tetragonal LiInSnTe<sub>4</sub> (I-4)
functional: ML-DFT-HSE06
predicted least direct gap with spin-orbit coupling: 1.69 eV